Estimated by a model fitted to DFT

Task: estimate the ML-estimated r2SCAN+rVV10 result for β-K2SO4(100) covered by WC-type ZrTe(10-11) (remark: this method failed a lab check: work of separation).
Answer: interface separation energy 0.81 J/m2

Task: estimate the ML-estimated r2SCAN+rVV10 result for wolframite InNbO4(010) covered by 413 MAX phase AlTi4N3(0001) (remark: this method failed a lab check: work of separation).
Answer: interface separation energy 3.59 J/m2

Task: estimate the ML-estimated r2SCAN+rVV10 result for cubic AcH2(111) covered by hexagonal MoC(10-10).
Answer: interface separation energy 2.82 J/m2

Task: estimate the ML-estimated r2SCAN+rVV10 result for orthorhombic LaScO3(001) covered by α-Pt2Si(100) (remark: this method failed a lab check: work of separation).
Answer: interface separation energy 1.71 J/m2

Q: What does ML-estimated r2SCAN+rVV10 give for P63/mmc AlTi4N3(0001) on Fd-3m Pd13Te3(111)?
A: The interface separation energy is 4.35 J/m2.

Q: What does ML-estimated r2SCAN+rVV10 give for tetragonal CaHCl(001) covered by cubic Fe3O4(100) (remark: this method failed a lab check: work of separation)?
A: The interface separation energy is 0.31 J/m2.

Task: estimate the ML-estimated r2SCAN+rVV10 result for orthorhombic FeP2(101) covered by hexagonal TaSi2(0001) (remark: this method failed a lab check: work of separation).
Answer: interface separation energy 3.36 J/m2

Q: What does ML-estimated r2SCAN+rVV10 give for monoclinic LaTaO4(100) covered by cubic YMg(100) (remark: this method failed a lab check: work of separation)?
A: The interface separation energy is 1.82 J/m2.

Q: What does ML-estimated r2SCAN+rVV10 give for Fddd BaAu2P4(001) on P4mm BaTiO3(110)?
A: The interface separation energy is 0.82 J/m2.

Task: estimate the ML-estimated r2SCAN+rVV10 result for cubic CsCl(110) covered by cubic GaAs(110).
Answer: interface separation energy 0.28 J/m2

Q: What does ML-estimated r2SCAN+rVV10 give for P63/mmc Co(0001) on P42/mnm RuO2(100)?
A: The interface separation energy is 3.05 J/m2.

Q: What does ML-estimated r2SCAN+rVV10 give for wolframite InNbO4(010) covered by bcc W(110) (remark: this method failed a lab check: work of separation)?
A: The interface separation energy is 2.13 J/m2.

Task: estimate the ML-estimated r2SCAN+rVV10 result for P63/mmc Zr2InN(10-10) on Pnma SrZrO3(001) (remark: this method failed a lab check: work of separation).
Answer: interface separation energy 1.05 J/m2

Task: estimate the ML-estimated r2SCAN+rVV10 result for tetragonal NbTe4(100) covered by cubic TiW(110) [bcc (110)].
Answer: interface separation energy 2.32 J/m2

Task: estimate the ML-estimated r2SCAN+rVV10 result for Mg(0001) bonded to SnO(001) (litharge type) (remark: this method failed a lab check: a work of adhesion's change between two substrates).
Answer: work of interfacial separation per unit area 0.34 J/m2

Q: What does ML-estimated r2SCAN+rVV10 give for tetragonal SrS2(001) covered by cubic PbS(110)?
A: The interface separation energy is 0.68 J/m2.

Task: estimate the ML-estimated r2SCAN+rVV10 result for P63/mmc Nb2GaC(0001) on Fm-3m Co2MnGe(111).
Answer: interface separation energy 5.19 J/m2

Task: estimate the ML-estimated r2SCAN+rVV10 result for trigonal SiO2(10-11) covered by fcc Rh(111) (remark: this method failed a lab check: work of separation).
Answer: interface separation energy 2.3 J/m2

Task: estimate the ML-estimated r2SCAN+rVV10 result for hexagonal CaAgAs(10-10) covered by pyrochlore Bi2Ru2O7(111) (remark: this method failed a lab check: work of separation).
Answer: interface separation energy 1.78 J/m2

Task: estimate the ML-estimated r2SCAN+rVV10 result for tetragonal MnIr(110) covered by cubic DyH2(111).
Answer: interface separation energy 2.77 J/m2

Q: What does ML-estimated r2SCAN+rVV10 give for hexagonal YCu5(0001) covered by trigonal Sb2Te(0001)?
A: The interface separation energy is 1.48 J/m2.

Q: What does ML-estimated r2SCAN+rVV10 give for orthorhombic Ru5Si3(110) covered by cubic Ir(100)?
A: The interface separation energy is 5.39 J/m2.

Q: What does ML-estimated r2SCAN+rVV10 give for Pnma TiSi(110) on I-42d SiO2(110) (remark: this method failed a lab check: work of separation)?
A: The interface separation energy is 1.74 J/m2.

Task: estimate the ML-estimated r2SCAN+rVV10 result for trigonal SiO2(10-10) covered by tetragonal CuAl2(110) (remark: this method failed a lab check: work of separation).
Answer: interface separation energy 2.47 J/m2